Calculated results with some random noise added

Calculations on a Si_Hf substitution beside S substituting for O in monoclinic HfO2 with approximate HSE06 (remark: the host may rearrange around S_O–Si_Hf(+8); S_O–Si_Hf(+8) may not be converged; S_O(+8) may not be converged; a level of S_O–Si_Hf may be missing) yield an energy released by the reaction S_O(+8) + Si_Hf(0) → S_O–Si_Hf(+8) of 2.96 eV.

Calculations on the C_Si-Pt_Si pair in silicon with approximate HSE06 yield a binding energy with the Fermi level at mid-gap of 0.93 eV.